Compound & Space group & Theory & Remark & Estimated direct band gap [eV] \\
\hline
Mg4HfN4 & No. 15 & ML-hybrid DFT (HSE06) & - & 2.35 \\
ZnSeBr4 & I-4 & ML-hybrid DFT (HSE06) & - & 3.04 \\
ordered Mg0.5Zn0.5F2 & No. 13 & ML-hybrid DFT (HSE06) & - & 7.48 \\
BeGa2GeN4 & No. 7 & ML-DFT (r2SCAN) & - & 3.31 \\
Cd(SH)I & No. 186 & ML-r2SCAN+rVV10 & - & 2.39 \\
FeNd2O4 & No. 141 & ML-hybrid DFT (HSE06) & 4f levels left out & 2.44 \\
C15H13FN2O & No. 5 & ML-r2SCAN+rVV10 & - & 3.38 \\
NaLaTl2Cl6 & R3 & ML-hybrid DFT (HSE06) & - & 5.50 \\
Cs2MgSnS4 & C2/c & ML-r2SCAN+rVV10 & - & 2.88 \\
phosphorus(III) oxide & No. 160 & ML-HSE06+D3 & - & 5.64 \\
Ag23PbMgO4(PO4)7 & No. 1 & ML-r2SCANh & - & 1.58 \\
C6H6AgSrO4 & No. 146 & ML-r2SCAN+rVV10 & - & 3.38 \\
Na6O(VO4)I & No. 216 & ML-DFT (r2SCAN) & - & 3.08 \\
Rb5Na2Zn6PSe12 & No. 70 & ML-hybrid DFT (HSE06) & - & 2.43 \\
ordered Ba0.5Ca0.5TeO3 & No. 15 & ML-hybrid DFT (HSE06) & - & 4.59 \\
K3UO2F5 & No. 88 & ML-hybrid DFT (HSE06) & - & 4.94 \\